ML estimates for known or invented materials (not simulated directly).

When zinc on the oxygen site in ordered Mg0.5Zn0.5O (space group I-42d) is calculated with ML-DD-RSH-CAM (remark: further charges may be stable), the (+/0) donor level above the valence band is 4.30 eV.

When iodine incorporated on the selenium sublattice in RaCu2Se2 (space group Pnma) is calculated with ML-HSE06 (remark: further charges may be stable), the (+/0) donor level above the valence band is 1.64 eV.